Machine-learning estimates, not calculations

## monoclinic HfO2, Sr occupying one Hf site immediately neighbouring the Be_i defect
ML-HSE06 results
binding energy (positive if they attract) (between neutral defects): 7.58 eV

## wurtzite GaN, first-neighbour pair formed by one F atom in an interstitial position and the N vacancy
surrogate HSE06 results
binding energy (positive if they attract) (Fermi level at mid-gap): 1.72 eV

## wurtzite AlN, Y on Al's site next to Zn on Al's site
ML-predicted HSE06 results
remark: shallow levels aren't counted
0/-1 charge-state transition energy above the VBM: 1.02 eV

## 4H-SiC (P63mc), Al_Si substitutional defect paired with one In atom in place of a host C atom at nearest-neighbour distance
ML-predicted HSE06 results
neutral-state association energy: 1.81 eV

## bixbyite In2O3, B_int with charge +1
surrogate r2SCAN results
migration barrier: 1.76 eV

## theta-Al2O3, Si on Al's site next to interstitial Co
surrogate HSE06 results
remark: shallow levels aren't counted
0/-1 level, VBM-referenced: 6.39 eV

## HfZrO4, Cu_i in charge state +1, ordered ferroelectric
ML-predicted HSE06 results
hopping barrier for long-range diffusion: 1.24 eV

## bulk hexagonal BN, Be_B-Ni_i complex
surrogate HSE06 results
pair binding energy (Be_B(0) + Ni_i(+1) → Be_B–Ni_i(+1)): 2.71 eV

## Si (Fd-3m), 0 state of Au_i, diamond-cubic
surrogate r2SCAN results
long-range migration barrier: 0.25 eV

## InGaZnO4 (P2/m), Sr migration by the interstitial mechanism, ordered crystalline, charge +2
ML-r2SCAN results
diffusion barrier: 1.34 eV

## β-Ga2O3, Li on Ga's site next to interstitial F
surrogate HSE06 results
pair binding energy at total charge 0: 1.58 eV